ML estimates for materials that may not exist (not first-principles results).

* Ti2MnAl5N5 (space group P3m1): ML-DFT-r2SCAN ε′(633 nm) 3.4
* intermetallic AuPdIn3 (space group Cmcm, no. 63): ML-DFT-r2SCAN ε′(633 nm) -15.8
* yttrium bismuth selenide Y4BiSe4 (space group I4/m, no. 87): ML-DFT-r2SCAN ε′(633 nm) 5.2
* ordered Sr0.5Ca0.5Al2 (space group I-4, no. 82): ML-DFT-r2SCAN ε′(633 nm) -0.9